Learned estimates of DFT results for known or invented materials (not first-principles results):

Calculations on SiSbSe glass (atomic ratio Si:Sb:Se = 14:5:81) with ML-r2SCAN+rVV10 (remark: a learned potential made the glass) yield a formation energy relative to the pure elements of -0.1 eV/atom.
With ML-r²SCAN, we obtain for crystalline NbZrN2 on amorphous ZrO2 (remark: a learned potential made the glass; this method failed a lab check) an effective work function (EWF) of 3.5 eV.
Calculations on the ML BiOI/TiC(100) interface with ML-r2SCAN+rVV10 yield an unrelaxed separation energy per unit area of 0.3 J/m^2.
With ML-r²SCAN, we obtain for a dilute Sr solute in Co (Fm-3m) an enthalpy of solution from the pure element of 4.7 eV.
With ML-r2SCAN with HSE06 band edges, we obtain for the MgEr/ZnO(0001) metal-semiconductor junction (remark: this method failed a lab check; 4f levels left out) an n-type Schottky barrier of -0.1 eV.
Calculations on KSn2(AsO4)3 (P-3) with ML-r²SCAN yield a CBM effective mass of 0.4 m_e.
Calculations on Te on the Ga site (Te$_\text{Ga}$) in GaAgTe$_2$ (#122) (in the growth that favours it most) with ML-r2SCAN+rVV10 with HSE06 band edges (remark: further charges may be stable) yield a formation energy with the Fermi level at midgap of 1.6 eV.
With ML-r²SCAN, we obtain for Y$_4$CoSi$_8$Pt$_2$Rh (#123) a formation energy of -0.9 eV/atom.
With ML-r2SCAN+rVV10 with HSE06 band edges, we obtain for half-Heusler ZrCoBi(110) on cubic NaBr(100) an E$_v$(ZrCoBi) - E$_v$(NaBr) of 3.9 eV.
Calculations on amorphous Hf97Al3 oxide with ML-r2SCAN+rVV10 (remark: a learned potential made the glass) yield a Young's modulus of elasticity of 152 GPa.
Calculations on the ZrGa/InAlAs$_2$(001) metal-semiconductor junction with ML-r²SCAN yield a specific interface energy γ$_i$ of -0.1 J/m^2.
Calculations on P4/mcc TaTe4(110) on Fd-3m Bi2Sn2O7(110) with ML-r2SCAN+rVV10 (remark: this method failed a lab check) yield an ideal work of separation (W$_{sep}$) of 0.4 J/m^2.
With ML-HSE06 with spin–orbit coupling, we obtain for the junction between Al$_{0.625}$In$_{0.375}$P and In$_{0.625}$Al$_{0.3125}$Ga$_{0.0625}$As$_{0.75}$P$_{0.25}$ (substrate: InP(001)) (remark: this method failed a lab check) an E$_c$(In$_{0.625}$Al$_{0.3125}$Ga$_{0.0625}$As$_{0.75}$P$_{0.25}$) - E$_c$(In$_{0.375}$Al$_{0.625}$P) of -0.2 eV.
With an ML model of the study of a defect (r2SCAN, against HSE06's band edges, with one trapped carrier's self-interaction removed), we obtain for a Sb interstitial (Sb$_\text{i}$) in Ga$_5$Yb$_3$O$_{12}$ garnet (remark: further charges may be stable) a mid-gap defect formation energy in the most favourable chemical-potential limit of 4.5 eV.
With ML-r²SCAN, we obtain for a (111) slab of Ni$_5$Ge$_4$ (#62) a work function Φ of 4.7 eV.
Calculations on Al$_{20}$Ta$_{9.1}$Si$_6$O$_{64.9}$ glass with ML-r²SCAN (remark: a learned potential made the glass) yield an energy of formation (E$_{form}$) of -3.0 eV/atom.